{"formula": "cubic BN(100) grown on KYS2(10-14)", "xc": "ML-r2SCAN+rVV10 with HSE06 band edges", "valence offset (film less substrate) [eV]": 0.4}
{"formula": "I4/mmm Bi2O2Se(103) on P63/mmc AgAlO2(10-10), fit 2", "xc": "ML-r2SCAN+rVV10 with HSE06 band edges", "valence offset (film less substrate) [eV]": 1.0}
{"formula": "R-3 Te4O9(0001) on P63/mmc WS2(0001)", "xc": "ML-r2SCAN+rVV10 with HSE06 band edges", "valence offset (film less substrate) [eV]": -2.1}
{"formula": "WO3(001) grown on CaTiO3(010)", "xc": "ML-r2SCAN+rVV10 with HSE06 band edges", "valence offset (film less substrate) [eV]": -1.3}